ML-r2SCAN with HSE06 band edges gives PtGe on β-Ga2O3(100) (remark: this method failed a lab check) an n-type barrier height of 0.70 eV. ML-r2SCAN with HSE06 band edges gives Si vacancy in Ra3SiO5 (I4/mcm) (remark: further charges may be stable) a (1+/0) defect level above the top of the valence band of 0.90 eV. ML-r2SCAN meta-GGA predicts that orthorhombic GeIr2Sn6 (Amm2, orthorhombic) has a formation energy per atom of -0.14 eV/atom. ML-r2SCAN meta-GGA predicts that trigonal Sc2CoNi2B (P3m1, trigonal) has a predicted energy band gap of 0.00 eV. ML-r2SCAN meta-GGA predicts that orthorhombic Na2MgZnBi2 (Pbca, orthorhombic) has a predicted energy band gap of 0.21 eV. ML-r2SCAN+U on a learned potential's paths predicts that O migration by the interstitial mechanism in MnPtO2 (R-3m) (path: the easiest) has a barrier height for migration of 1.09 eV. ML-r2SCAN+rVV10 gives the Au(111)–TiSi2(010) (C49 type) interface (remark: this method failed a lab check) an ideal work of separation (W_sep) of 2.59 J m⁻². ML-r2SCAN meta-GGA predicts that pirquitasite (AZTS) (I-4, tetragonal) (300 K) has a κ_lat without phonon-isotope scattering of 0.80 W/(m K). ML-r2SCAN+rVV10 predicts that the TiO2(110) (P4_2/mnm)/KNbO3(100) interface (remark: this method failed a lab check) has a separation work of 0.79 J m⁻². ML-r2SCAN+rVV10 predicts that amorphous Sb6Se85Sc9 (remark: a learned potential made the glass) has a modulus of elasticity of 15.8 GPa. ML-HSE06 hybrid DFT gives Sc3GeOS (P21/m) a predicted energy band gap of 0.00 eV. ML-HSE06 hybrid DFT predicts that Cd2Si3Hg6TeC3S7 (R3m) has a predicted energy band gap of 0.68 eV. ML-r2SCAN+rVV10 with HSE06 band edges gives R-3m SrZrN2(10-14) on Pnma LaGaO3(100) a valence band offset of SrZrN2 with respect to LaGaO3 of 2.93 eV. ML-r2SCAN meta-GGA predicts that hexagonal Sc3RhPdPtGa3 (P-6, hexagonal) has a plasma energy ħω_p of 3.62 eV. ML-r2SCAN+rVV10 predicts that the Pt(111)–C49-type HfSi2(101) interface (remark: this method failed a lab check) has an ideal work of separation (W_sep) of 4.49 J m⁻². ML-r2SCAN meta-GGA gives the neutral Au vacancy (VAu) in tetragonal YAu2Si2 (I4/mmm, tetragonal) (Au-rich growth conditions) a formation enthalpy of 0.58 eV.